Approximate values from a learned model for known or invented materials (not calculations)

| compound | functional | remark | electron barrier [eV] |
|---|---|---|---|
| 4H-SiC/a-Dy0.5Ca0.5O1.71N0.19 interface | ML-r2SCAN with hybrid band edges | a learned potential made the glass; this method failed a lab check; 4f levels left out | -0.16 |
| MoTe2 monolayer/a-HfSi interface | ML-r2SCAN with hybrid band edges | a learned potential made the glass; this method failed a lab check | 1.18 |
| GaN/a-Y2Si2O7 interface | ML-r2SCAN with hybrid band edges | a learned potential made the glass; this method failed a lab check | 2.74 |
| MoSe2 monolayer/a-Hf0.7Ta0.3O2.15 interface | ML-r2SCAN with hybrid band edges | a learned potential made the glass; this method failed a lab check | 1.40 |